Machine-learning estimates, not calculations

ML-estimated HSE06 run on monoclinic ZrO2 (space group P21/c), Sn replacing a Zr atom beside Mo on the Zr site (remark: shallow levels aren't counted) finished: transition level above valence band (-2/-3) = 4.86 eV
ML-estimated HSE06 run on BN (space group F-43m), Mg replacing a B atom beside F in place of one N atom (remark: shallow levels aren't counted) finished: ε(+1/0) above the valence band maximum = 4.16 eV
estimated HSE06 run on C (space group Fd-3m), nearest-neighbor pair of a Na_i interstitial and an extra, interstitial hydrogen atom finished: binding energy with the Fermi level at the conduction band's bottom = 2.14 eV
ML-estimated HSE06 run on 2H-WSe2, F_Se-F_Se complex (remark: shallow levels aren't counted) finished: ε(+1/0) referenced to the valence band edge = 0.56 eV